Estimates, from a fitted model

# ML-estimated atomic volume [Å³]; ML-estimated thermal conductivity [W m⁻¹ K⁻¹]; ML-estimated modulus of compression [GPa]
K3V5Cr4H8O24 | 11.59 2.45 56
Pt0.05Cr0.95Mn | 12.56 9.7 132
K3Ta0.98Nb0.02S4 | 29.2 1.10 18.5
Ba2CuSeO6 | 14.47 1.93 75
Sr2CoRhN6 | 14.40 4.39 92
Nd2Zn2PbO6 | 13.90 1.83 121
Ba2CeWO6 | 15.53 1.88 128
ZnCo6P4 | 11.49 6.5 189